GSO (gadolinium oxyorthosilicate) by ML-DFT-r2SCAN => widest gap in the phonon density of states 240 cm⁻¹
Sr3Ca3Ho2C2 (Pm-3m) by ML-DFT-r2SCAN => modulus of elasticity in tension 47.3 GPa
tetragonal InGaAs2(100) [zincblende (110)] covered by rhombohedral LaAlO3(11-20) by ML-r2SCAN+rVV10 => shortest interatomic distance across the interface 1.98 Å
amorphous Fe–Zr–Si–B (67 at.% Fe, 8 at.% Zr, 12 at.% Si and 13 at.% B) by ML-DFT-r2SCAN (remark: a learned potential made the glass) => average bond length d_avg 2.557 Å
BaAcPO5 (P3_221) by ML-DFT-r2SCAN => effective LO phonon energy ħω_LO 44.4 meV
rhombohedral BaSiF6(11-20) covered by rhombohedral CaGa2As2(11-20) by ML-r2SCAN+rVV10 => interfacial dipole 0.41 eV
hexagonal AgCoO2(0001)/trigonal La2O3(0001) stack by ML-r2SCAN+rVV10 with HSE06 band edges => conduction band offset of AgCoO2 with respect to La2O3 -0.71 eV
Y4PdOSe6 (P6_3mc) by ML-r2SCAN and PBEsol+U => (k_t²)_max 0.82 %
Ca10Al5Ga3Pd2 (Amm2) by ML-DFT-r2SCAN => R(550 nm) 55.4 %
SiTa(PO4)3 (R3c) by ML-DFT-HSE06 => predicted Eg^SOC 5.39 eV
GaSe2O5F (C2221) by ML-DFT-r2SCAN => CB1–CB2 separation 0.05 eV
CaY2H2 (P-3) by ML-DFT-r2SCAN => bulk modulus divided by modulus of rigidity 1.87